Estimated by a model fitted to DFT

- α-aluminum(III) oxide, vacancy–Ni complex (V_Al–Ni_i): ML-estimated HSE06 (remark: shallow levels aren't counted) transition level ε(-/2-) measured from the VBM 4.35 eV
- monoclinic zirconium(IV) oxide, C–N complex (C_Zr–N_O): estimated HSE06 (remark: shallow levels aren't counted) transition level ε(3-/5-) measured down from the CBM 0.03 eV
- monoclinic hafnium(IV) oxide, Se–W complex (Se_O–W_Hf): ML-predicted HSE06 Eb for neutral pair from neutral constituents (> 0 is attractive) 0.67 eV
- 4H-carborundum in P63mc, Al–Ge complex (Al_C–Ge_Si): ML-estimated HSE06 (remark: shallow levels aren't counted) transition level ε(+/0) measured down from the CBM 2.29 eV